Surrogate-model predictions

Compound & Method & Remark & Work of separation [J/m²] \\
\hline
IrO2 (101)–TiN (001) interface & ML-predicted r2SCAN+rVV10 & this method has passed no lab check, and failed one on pairs that react & 2.8 \\
P6/mmm AlB2(10-12) on I-42d CdSiAs2(101) & ML-predicted r2SCAN+rVV10 & this method failed a lab check: work of separation & 0.9 \\
Fm-3m Rh(110) on Pnma SrRuO3(010) & ML-predicted r2SCAN+rVV10 & - & 3.2 \\
cubic NaCl (110) covered by tetragonal BaNb4O6 (001) & ML-predicted r2SCAN+rVV10 & this method failed a lab check: work of separation & 0.8 \\
P63/mmc Ti3Al(0001) on Fm-3m PaAs(100) & ML-predicted r2SCAN+rVV10 & - & 2.9 \\
trigonal MgI2 (0001) covered by L12 VRh3 (111) & ML-predicted r2SCAN+rVV10 & this method failed a lab check: work of separation & 0.6 \\
Pm-3m ThRh3(110) on Pn-3m Cu2O(110) & ML-predicted r2SCAN+rVV10 & this method failed a lab check: work of separation & 3.1 \\
Pm-3n Nb3Pt(100) on P42/nmc HfO2(100) & ML-predicted r2SCAN+rVV10 & this method failed a lab check: work of separation & 2.7 \\
cubic LuNiSb (110) covered by tetragonal Ni3P (110) & ML-predicted r2SCAN+rVV10 & this method failed a lab check: work of separation & 2.4 \\
cubic Xe (100) covered by tetragonal Sn (110) & ML-predicted r2SCAN+rVV10 & this method failed a lab check: work of separation & 0.2 \\
chalcopyrite AgInTe2 (001) covered by hexagonal NbN (10-10) & ML-predicted r2SCAN+rVV10 & this method failed a lab check: work of separation & 0.5 \\
tetragonal Hf2Si (001) covered by antiperovskite Ti3AlC (100) & ML-predicted r2SCAN+rVV10 & - & 4.1 \\
tetragonal CuGaSe2 (110) covered by cubic SrTl (110) & ML-predicted r2SCAN+rVV10 & this method failed a lab check: work of separation & 1.3 \\
α-Ta (100) covered by orthorhombic FeAl6 (001) & ML-predicted r2SCAN+rVV10 & - & 4.2 \\
β-Ta2N (10-10) covered by tetragonal Nb5Si3 (100) & ML-predicted r2SCAN+rVV10 & - & 4.3 \\
trigonal Ti2O (0001) covered by trigonal Ti6O (0001) & ML-predicted r2SCAN+rVV10 & - & 4.8 \\